ML-DFT-r2SCAN predicts that amorphous HfO₂ with a Tl₃W overlayer (remark: a learned potential made the glass) has a unrelaxed work of separation of 0.44 J/m².
ML-r2SCAN+rVV10 with HSE06 band edges gives a graphite contact to 1L WS₂ (remark: this method failed a lab check) an electron barrier of 0.71 eV.
ML-DFT-HSE06 gives the (010) surface of CuSnSr₂O₆ in P2₁/c (from the bulk band edges) an ionization energy of 7.08 eV.
ML-r2SCAN with HSE06 band edges predicts that beryllium at the boron position in Ba₂MgB₂O₆ in R3̄m (remark: further charges may be stable) has a transition level above valence band (0/-1) of 1.22 eV.
ML-r2SCAN+rVV10 gives amorphous B54Si24Al22 oxide (remark: a learned potential made the glass) a Young's modulus of 46.5 GPa.
ML-DFT-r2SCAN gives NpNaRb₂F₆ in P1̄ a bulk modulus of 40.6 GPa.
ML-DFT-r2SCAN predicts that CoTi₆Sb₂ in P6̄2m has an energy of formation of -0.46 eV/atom.
ML-DFT-r2SCAN predicts that GaHf₅Ge₃ in P6₃/mcm has a plasma frequency of 2.98 eV.
ML-r2SCAN+rVV10 predicts that P63/mmc Ta2AlC(0001) on Fm-3m Tl2PtCl6(110) (remark: this method failed a lab check) has a work of separation of 2.22 J/m².
ML-DFT-r2SCAN gives Sc₅RbS₈ in C2/m a mean linear thermal expansion at 300 K of 13.4 ppm/K.
ML-r2SCAN+rVV10 predicts that C₁₆H₁₂CdO₅ in P2₁/c has a bulk modulus of 20.1 GPa.
ML-r2SCAN with HSE06 band edges predicts that tungsten at the antimony position in SbO₅As in P2₁2₁2₁ (remark: further charges may be stable) has a transition level above valence band (0/-1) of 4.02 eV.